Surrogate-model predictions

With surrogate r2SCAN+rVV10, we obtain for δ-NbN(100) on a B₂₇-TiB(101) substrate a work of separation of 3.4 J/m².

With surrogate r2SCAN+rVV10, we obtain for monoclinic NbTe₂(201̄) on a rhombohedral KBrO₃(112̄0) substrate (remark: this method failed a lab check: work of separation) a work of separation of 0.2 J/m².